| Formula | Symmetry | Functional | Result |
|---|---|---|---|
| Co4Na4O13P2Rb2Tl2 | No. 136 | ML-r²SCAN+U | electron band mass 1.29 m_e |
| Mg3Si6N8 | P21/c | ML-DFT-r2SCAN | estimated energy gap 2.37 eV |